Machine-learning estimates, not calculations

- film of Mo3Si(111) [Pm-3n] on RbHoO2(0001) [R-3m]: ML-predicted r2SCAN+rVV10 (remark: this method failed a lab check: work of separation) work per unit area to separate the interface into two free surfaces 0.5 J/m2
- film of BaMg2As2(0001) [P-3m1] on CuCl(100) [F-43m]: ML-predicted r2SCAN+rVV10 work per unit area to separate the interface into two free surfaces 1.06 J/m2
- film of VNi3(101) [I4/mmm] on WB(001) [I41/amd]: ML-predicted r2SCAN+rVV10 work per unit area to separate the interface into two free surfaces 5.26 J/m2
- film of WSe2(0001) [P63/mmc] on KErS2(10-14) [R-3m]: ML-predicted r2SCAN+rVV10 work per unit area to separate the interface into two free surfaces 0.32 J/m2
- film of YbIn(100) [Pm-3m] on RbAlF4(111) [P4/mbm]: ML-predicted r2SCAN+rVV10 (remark: this method failed a lab check: work of separation) work per unit area to separate the interface into two free surfaces 0.79 J/m2
- I41/amd MoB(001) on R3c ZnSnO3(11-20): ML-predicted r2SCAN+rVV10 (remark: this method failed a lab check: work of separation) work per unit area to separate the interface into two free surfaces 1.88 J/m2
- film of Zr3Te(101) [I-4] on Fe3Al2Si4(001) [Cmcm]: ML-predicted r2SCAN+rVV10 work per unit area to separate the interface into two free surfaces 3.49 J/m2
- Ir(001)/V-ended V3Si(001): ML-predicted r2SCAN+rVV10 (remark: this method has passed no lab check, and failed one on pairs that react) reversible work per unit area to separate the interface into two free surfaces 5.9 J/m2
- film of IrGe4(0001) [P3121] on Cu2MgSiSe4(110) [Pmn21]: ML-predicted r2SCAN+rVV10 (remark: this method failed a lab check: work of separation) work per unit area to separate the interface into two free surfaces 0.83 J/m2
- film of Bi3Se4(0001) [R-3m] on NiGe(101) [Pnma]: ML-predicted r2SCAN+rVV10 work per unit area to separate the interface into two free surfaces 1.43 J/m2
- film of NbSe2(0001) [P63/mmc] on Ni2Si(100) [Pnma]: ML-predicted r2SCAN+rVV10 work per unit area to separate the interface into two free surfaces 1.7 J/m2
- Im-3m Ta(110) on P21/m ZrTe3(001): ML-predicted r2SCAN+rVV10 work per unit area to separate the interface into two free surfaces 2.11 J/m2
- film of SrSn(111) [Cmcm] on InGaO3(10-12) [P63/mmc]: ML-predicted r2SCAN+rVV10 (remark: this method failed a lab check: work of separation) work per unit area to separate the interface into two free surfaces 1.51 J/m2
- P-3m1 Ni2In3(10-10) on Pm-3m Ni3Si(110): ML-predicted r2SCAN+rVV10 work per unit area to separate the interface into two free surfaces 3.34 J/m2
- Fm-3m ZrC(100) on P63/mmc CrSb(10-10): ML-predicted r2SCAN+rVV10 work per unit area to separate the interface into two free surfaces 1.98 J/m2
- film of Cu3Al(001) [Pmmn] on SrHBr(001) [P4/nmm]: ML-predicted r2SCAN+rVV10 (remark: this method failed a lab check: work of separation) work per unit area to separate the interface into two free surfaces 0.38 J/m2